Q: What does ML-r2SCAN with HSE06's shift give for amorphous Ge–Sb–Te–Se (17 at.% Ge, 21 at.% Sb, 19 at.% Te and 43 at.% Se) (remark: a learned potential made the glass; this method failed a lab check)?
A: The estimated Tauc-plot optical bandgap is 1.14 eV.

Q: What does ML-HSE06 give for trigonal ZnCaSrF6 in P312, no. 149?
A: The estimated E_gap is 7.76 eV.

Q: What does ML-r²SCAN give for orthorhombic SnPb3YPr4 in Cmc21, no. 36?
A: The B_0 is 56 GPa.

Task: estimate the ML-r²SCAN result for tetragonal Ta3Ge2 in P4/mbm, no. 127.
Answer: modulus of elasticity in shear 98 GPa

Task: estimate the ML-RPBE result for a (110)-oriented surface of tetragonal YLiTe2 in P-421m, no. 113.
Answer: H adsorption energy (RPBE) 1.13 eV

Task: estimate the ML-r2SCAN+rVV10 with HSE06 band edges result for body-centered cubic Na(100) on cubic ScPdSb(100) (remark: this method failed a lab check).
Answer: E_c − E_F at the interface 0.39 eV

Task: estimate the ML-r²SCAN result for a (110)-oriented surface of cubic PtSbTe in P213, no. 198.
Answer: WF 4.84 eV

Q: What does ML-r²SCAN give for rhombohedral Cr4Ba2Rb3K5O18 in R-3m, no. 166?
A: The average lattice thermal conductivity κ_L at 300 K without isotope scattering (Boltzmann transport equation, r2SCAN) is 0.57 W m-1 K-1.

Task: estimate the ML-HSE06 result for amorphous Si-Ta-O-N (cation ratio Si:Ta = 55:45, N/(N+O) = 0.35) (remark: a learned potential made the glass).
Answer: estimated bandgap energy with band tails included 3.26 eV

Task: estimate the ML-r2SCAN+rVV10 with HSE06 band edges result for C15 PrPt2(100) on tetragonal BaWO4(112), coincidence cell 2 (remark: this method failed a lab check; 4f levels left out).
Answer: E_c − E_F at the interface 1.47 eV

Task: estimate the ML-PBEsol result for monoclinic Nd3LaSb4O16 in Pm, no. 6 (remark: without LO-TO splitting).
Answer: highest phonon wavenumber at q = 0 (without LO–TO splitting) 739 cm^-1

Q: What does ML-r2SCAN+rVV10 give for Pm-3m PdCu3(111) on I4/mmm Ba4Sb2O(101) (remark: this method failed a lab check)?
A: The work of separation is 1.29 J/m^2.

Task: estimate the ML-r²SCAN result for amorphous Ga–N (69 at.% Ga and 31 at.% N, 2.450 g/cc) (remark: a learned potential made the glass).
Answer: static relative permittivity 16.5

Q: What does ML-r2SCAN+D3 give for amorphous Ga–Si–Te–S (8 at.% Ga, 5 at.% Si, 66 at.% Te and 21 at.% S) (remark: a learned potential made the glass)?
A: The formation energy per atom is -0.11 eV/atom.

Q: What does an ML model of a learned potential give for amorphous Ge13Si8Se61S18?
A: The mass density (ρ) is 3.38 g/cm³.

Task: estimate the ML model of the study of adsorption in HSE06+D4 (starting from r2SCAN's structures) result for a (210)-oriented surface of orthorhombic TiHfGe in Pnma, no. 62.
Answer: H adsorption energy (HSE06+D4) -1.44 eV

Q: What does ML-r2SCAN+U give for monoclinic ZnV2O10As2 in P21/c, no. 14 (T = 300 K)?
A: The κ_lat without phonon-isotope scattering is 3.00 W m-1 K-1.

Task: estimate the ML-r²SCAN result for largely disordered AgPb on a-ZrO2, interfacial oxygen 7 nm⁻² (remark: a learned potential made the glass).
Answer: work of separation with slabs frozen at the interface geometry 2.80 J/m^2

Task: estimate the ML-HSE06 result for amorphous Si–Sb–Te–Se (11 at.% Si, 31 at.% Sb, 22 at.% Te and 36 at.% Se) (remark: a learned potential made the glass).
Answer: estimated band gap excluding tail states 1.81 eV

Task: estimate the ML-r2SCAN and HSE06 result for monoclinic Bi2CaF8 in C2/m, no. 12.
Answer: ε_s 22.1

Q: What does ML-PBEsol give for hexagonal AlV2N in P63/mmc, no. 194?
A: The modulus of elasticity in shear is 134 GPa.

Task: estimate the ML-r²SCAN result for largely disordered InSc on a-ZrO2, interfacial oxygen 7 nm⁻² (remark: a learned potential made the glass; this method failed a lab check).
Answer: effective work function (EWF) 3.59 eV

Q: What does ML-HSE06 give for tetragonal Sc2Mn5S8 in I-4m2, no. 119?
A: The estimated E_gap is 2.77 eV.

Task: estimate the ML-r2SCAN+rVV10 with HSE06 band edges result for rhombohedral La4Ti3O12(10-14)/tetragonal SnO2(110).
Answer: valence-band edge of the film above that of the substrate 0.41 eV